Surrogate-model predictions

surrogate HSE06 gives the Ga-on-Ti substitution with the Zn_Sr substitutional defect as its nearest neighbour in tetragonal SrTiO3 an energy gain upon Ga_Ti(0) + Zn_Sr(+1) → Ga_Ti–Zn_Sr(+1) of 0.31 eV.
surrogate HSE06 gives a single Li atom replacing Ge paired with one C atom in an interstitial position at nearest-neighbour distance in quartz-type GeO2 (remark: shallow levels aren't counted) a 0/-1 charge-state transition energy above the VBM of 3.7 eV.